ML-r2SCAN gives the (100) surface of BaC2N7O6 [P-1] (from the bulk band edges) a valence band maximum below the vacuum level of 7.4 eV.
ML-r2SCAN gives a (21-2) slab of Li2CoZrS4 [No. 7] (from the bulk band edges) a valence band maximum below the vacuum level of 5.8 eV.
ML-HSE06 predicts that the (010) surface of RbBiCoCl6 [C2] (from the bulk band edges) has a valence band maximum below the vacuum level of 7.5 eV.
ML-r²SCAN+U gives a (001) slab of CaOs(PO4)2 [No. 12] (from the bulk band edges) a valence band maximum below the vacuum level of 3.9 eV.
ML-r²SCAN+U predicts that a (11-20) slab of LiSrB9O15 [No. 161] (from the bulk band edges) has a valence band maximum below the vacuum level of 8.1 eV.
ML-HSE06 gives a (001) slab of CuBeAlTe3 [No. 8] (from the bulk band edges) a valence band maximum below the vacuum level of 5.2 eV.
ML-HSE06 gives a (001) slab of SiP2 [No. 62] (from the bulk band edges) a valence band maximum below the vacuum level of 6.0 eV.
ML-r2SCAN predicts that a (100) slab of C16H18O6 [No. 2] (from the bulk band edges) has a valence band maximum below the vacuum level of 5.5 eV.